crystal & space group & system & functional & remark & result \\
\hline
Si0.67Y0.27Al0.06O0.995N0.56 glass & - & - & ML-DFT-r2SCAN & a learned potential made the glass & estimated E_g (with band tails) 3.58 eV \\
tetragonal copper gallium diselenide (110) grown on palmierite-type barium orthovanadate (01-12) & - & - & ML-r²SCAN+rVV10 with HSE06 band edges & - & band offset VBM(CuGaSe2) − VBM(Ba3V2O8) 3.34 eV \\
In0.4375Ga0.5625P/In0.25Al0.75As on GaAs(001) & - & - & ML-HSE06+SOC & this method failed a lab check & band offset CBM(In0.25Al0.75As) − CBM(In0.4375Ga0.5625P) 0.00 eV \\
Ta6In3Ge2C5 & P1 & neutral C vacancy, C-rich & ML-DFT-r2SCAN & - & formation enthalpy 1.53 eV \\
film of iridium ditelluride on 6H-SiC(0001) & - & - & ML-DFT-r2SCAN & - & interfacial energy γ 1.02 J/m2 \\
orthorhombic La3SbO7 & Cmcm, orthorhombic & (011) surface, from the bulk band edges & ML-DFT-HSE06 & - & VBM depth below vacuum 6.56 eV \\
film of Ca5Ag3 on aluminum nitride (10-10) & - & - & ML-r²SCAN with HSE06 band edges & this method failed a lab check & n-type SBH 2.55 eV \\
Mg4Mn6Zn8Ag3 & Cm & - & ML-DFT-r2SCAN & - & estimated band gap 0.00 eV \\
monoclinic Sn9H16Ga2O7Mo & P2_1, monoclinic & - & ML-r²SCAN+rVV10 & - & hole mass 3.20 m₀ \\
Ti-terminated 211 MAX-type Ti2AlN(0001) covered by gold(001) & - & - & ML-r²SCAN+rVV10 & this method failed a lab check & ideal work of separation (W_sep) 4.58 J/m2 \\
FeSi-type cobalt monosilicide (110) covered by barium(110) & - & - & ML-r²SCAN+rVV10 & this method failed a lab check & ideal work of separation (W_sep) 2.04 J/m2 \\
Be3Tl on amorphous SiO2 & - & - & ML-DFT-r2SCAN & a learned potential made the glass & work of separation W_sep without relaxation 0.78 J/m2 \\